Machine-learning estimates, not calculations

With surrogate HSE06, we obtain for a complex of cadmium in place of one hafnium atom and titanium in place of one hafnium atom in m-HfO2 a pair binding energy (Cd_Hf(0) + Ti_Hf(0) → Cd_Hf–Ti_Hf(0)) of 0.33 eV. With ML-HSE06, we obtain for Cu substituting for C paired with a missing Si atom in 4H-SiC (space group P63mc) a binding energy of the complex formed via Cu_C(-2) + v_Si(-1) → Cu_C–v_Si(-3) of 2.59 eV. With ML-HSE06, we obtain for substitutional Sr on the Zr sublattice next to an O_i interstitial in monoclinic ZrO2 a binding energy of the neutral pair of 1.5 eV. Calculations on the interstitial Sc atom [+1] in Si (diamond-cubic) with surrogate r2SCAN yield an energy barrier for diffusion (excluding formation) of 1.66 eV. With ML-HSE06, we obtain for a complex of one Ta atom in place of a host Al atom and Ga on the Al sublattice at nearest-neighbour separation in alpha-Al2O3 (space group R-3c) (remark: shallow levels aren't counted) a transition level above valence band (+2/+1) of 4.66 eV.